RhIr3Al4 (I4/mmm) by ML-DFT-r2SCAN -> cohesion energy 6.22 eV atom⁻¹
P3121 BeF2(10-11) on R-3m CdCN2(01-12), fit 3 by ML-r2SCAN+rVV10 with HSE06 band edges -> ΔE_c (film relative to the substrate) 2.25 eV
Se2O3F2 (P-1, No. 2), selenium interstitial (Se(i)) by ML-DFT-HSE06 (remark: further charges may be stable) -> transition level ε(0/-) measured down from the CBM 1.80 eV
Ca2Si4GeSe10 (P21/c) by ML-r2SCAN+rVV10 shifted to the HSE06 gap -> Abbe number (ν_d) 9.5
K7CaEu2Sc15O30 (R32) by ML-DFT-r2SCAN -> electron effective mass along c 17.9 m0
BaGdSc2Nb3O13 (P-1) by ML-r2SCAN + spin-orbit coupling -> linear spin-splitting coefficient of the conduction band 0.0000 eV Å
RbEr5S8 (C2/m, No. 12) by ML-DFT-r2SCAN -> vibrational contribution to the free energy at 298 K -23 meV per atom
CoCrNb (Imma, No. 74) by ML-DFT-r2SCAN (remark: probably metallic, and in good metals electrons carry most of the heat) -> minimum lattice thermal conductivity κ_min 1.24 W m-1 K-1
LaTa2Li3 (P4/mmm) by ML-DFT-r2SCAN -> interband part of Im ε(ω) at a photon energy of 1.25 eV 32.6
SnH5C2AsO3 (Cc, No. 9) by ML-r2SCAN and r2SCAN+rVV10 -> electronic polarisability 13.7 Å³ per formula unit
Ti3CSb (Cmcm, No. 63) by ML-DFT-r2SCAN -> interband part of Im ε(ω) at a photon energy of 0.75 eV 39.2
MnZrF6 (R-3, No. 148) by ML-r2SCAN+U -> m_e* in the ab plane 15.4 m0
Na2AgGa3 (Fmmm, No. 69) by ML-DFT-r2SCAN -> volume per atom 21.2 Å³ per atom
CaPd4Bi2 (P4_2/mnm, No. 136) by ML-DFT-r2SCAN -> light transmittance τ_v of a 10 nm layer 31.9 %
Ag2HgSiSeS3 (Cm, No. 8) by ML-DFT-r2SCAN -> reflectivity below the band gap 0.211
Mg3In2Ag3 (I-4m2, No. 119) by ML-DFT-r2SCAN -> reflectance (λ = 633 nm) 79.0 %